Machine-learning estimates, not calculations

crystal	method	remark	work of separation [J/m²]
Ni<sub>3</sub>S<sub>2</sub>(10-11) [R32]/Zn(0001) [P6<sub>3</sub>/mmc]	estimated r2SCAN+rVV10	-	1.06
Pd<sub>2</sub>B(101) [Pnnm]/TaN(10-10) [P-62m]	estimated r2SCAN+rVV10	-	3.95
Co<sub>2</sub>Si(001) [Pnma]/MoO<sub>2</sub>(10-1) [P2<sub>1</sub>/c]	estimated r2SCAN+rVV10	-	2.03
Li<sub>2</sub>S(111) [Fm-3m]/HfO<sub>2</sub>(111) [Fm-3m]	estimated r2SCAN+rVV10	-	0.45
CdSiAs<sub>2</sub>(110) [I-42d]/AlGaAs<sub>2</sub>(100) [P-4m2] [zincblende (110)]	estimated r2SCAN+rVV10	-	1.68
CuAlTe<sub>2</sub>(110) [I-42d]/CaB<sub>2</sub>O<sub>4</sub>(001) [Pbcn]	estimated r2SCAN+rVV10	-	0.39
ZrPtGe(100) [Pnma]/KMgH<sub>3</sub>(100) [Pm-3m]	estimated r2SCAN+rVV10	this method failed a lab check: work of separation	0.86
Ga<sub>2</sub>O<sub>3</sub>(01-12) [R-3c]/BeS(110) [F-43m]	estimated r2SCAN+rVV10	-	1.6
Pd<sub>3</sub>S(001) [Cmcm]/FePd(101) [P4/mmm]	estimated r2SCAN+rVV10	-	2.66
BeSe(110) [F-43m]/Zn<sub>2</sub>SnO<sub>4</sub>(100) [Imma] [spinel (110)]	estimated r2SCAN+rVV10	-	1.7
R-3m LiCoO2(10-14) on Fm-3m SrO(100)	estimated r2SCAN+rVV10	-	0.87
Rb<sub>2</sub>HgO<sub>2</sub>(001) [I4/mmm]/AgCl(100) [Fm-3m]	estimated r2SCAN+rVV10	-	0.34
In(110) [I4/mmm]/MgTe<sub>2</sub>(100) [Pa-3]	estimated r2SCAN+rVV10	this method failed a lab check: work of separation	0.56
Hf<sub>5</sub>Al<sub>3</sub>N(10-10) [P6<sub>3</sub>/mcm]/V<sub>3</sub>Ge(110) [Pm-3n]	estimated r2SCAN+rVV10	-	4.26
Pt(100) [Fm-3m]/CrB<sub>4</sub>(101) [Pnnm]	estimated r2SCAN+rVV10	-	4.65
P63/m Si3N4(0001) on P-3m1 HfS2(0001)	estimated r2SCAN+rVV10	-	0.41
K(110) bonded to LaAlO<sub>3</sub>(10−14)	estimated r2SCAN+rVV10	this method failed a lab check: a work of adhesion's change between two substrates	0.58
SnO<sub>2</sub>(110) [P4<sub>2</sub>/mnm]/InSb(100) [F-43m]	estimated r2SCAN+rVV10	-	1.18
P63/mcm Zr5Al3C(0001) on Pm-3m YZn(111)	estimated r2SCAN+rVV10	-	3.37
P63/mmc TiSe(10-10) on Fm-3m MgO(100)	estimated r2SCAN+rVV10	this method failed a lab check: work of separation	0.31
MgPd(111) [Pm-3m]/PtSn(10-11) [P6<sub>3</sub>/mmc]	estimated r2SCAN+rVV10	-	2.74
Nb(110) [Im-3m]/WS<sub>2</sub>(0001) [P6<sub>3</sub>/mmc]	estimated r2SCAN+rVV10	this method failed a lab check: work of separation	1.46
CuAu<sub>3</sub>(100) [Pm-3m]/LaInO<sub>3</sub>(100) [Pnma]	estimated r2SCAN+rVV10	this method failed a lab check: work of separation	1.35
Pm-3n V3Ge(100) on P42/mnm MoO2(001)	estimated r2SCAN+rVV10	-	3.68